Estimated by a model fitted to DFT

ML-estimated r2SCAN meta-GGA run on SiC (F-43m), Cd migration by the interstitial mechanism, 3C, charge 0 finished: migration barrier = 1.62 eV